Calculated results with some random noise added

* alpha-alumina, complex formed by a substitutional Zn impurity at the Al site and a substitutional N impurity at the O site: approximate HSE06 (remark: the host may rearrange around N_O–Zn_Al(+3)) ε(2+/3+) − E_v 0.96 eV
* m-hafnium oxide, complex formed by a substitutional W impurity at the Hf site and a substitutional Lu impurity at the Hf site: approximate HSE06 ε(2−/−) − E_v 6.13 eV